Estimates, from a fitted model

Columns: ML-estimated Debye temperature [kelvins]; ML-estimated thermal conductivity [W/(cm K)]; ML-estimated linear expansion coefficient [10⁻⁶/K]
Fe2Hf0.83Ti0.17: 390, 0.139, 9.9
RbSi2: 261, 0.0235, 23.8
Tb2Mn3Ag9As7: 211, 0.0076, 17.9
AgCr2Te3.77S0.23: 143, 0.0268, 10.2
CeCr2Ge2: 287, 0.0413, 14.5
CeAgCu4: 263, 0.220, 15.2
AlAgHg2S4: 193, 0.00479, 5.1
GdScSn: 261, 0.054, 11.8
Tm3Co4Si13: 494, 0.170, 10.2
TeAlNi: 247, 0.212, 14.0
LaPd2N2: 353, 0.124, 13.4
TaVS5: 247, 0.0226, 13.7
iridium monoboride: 310, 0.354, 6.9
In9Y26Co8: 248, 0.0119, 12.1
PrIrSi: 211, 0.096, 7.4
Cr2Au: 321, 0.285, 11.5
Li6C3ON2: 559, 0.0389, 22.1
As3B2: 435, 0.358, 8.1
GeNbNi2: 235, 0.100, 12.2
CuGe: 330, 0.53, 16.4
Co2GeHo: 354, 0.167, 11.3
O2.8Lu1.2Bi3: 183, 0.158, 15.5
Na0.9Al0.98Si1.1Ga0.014 (P4/nmm, #129): 373, 0.0394, 21.3
Ba2GdGa4: 215, 0.0360, 16.0
Na3S7P3: 231, 0.0172, 28.2
SrGa0.53Al0.47Ge: 281, 0.119, 15.3
Lu0.7MnSiSc0.3: 365, 0.0347, 12.2
Sb8Pt11: 191, 0.123, 10.6
FeTe0.3852Se0.5778 (P4/nmm, #129): 196, 0.0344, 16.2
Mn2C: 530, 0.138, 13.2
LuPd4As2 (P42/mnm): 225, 0.077, 13.4
LaPPd3: 226, 0.133, 12.9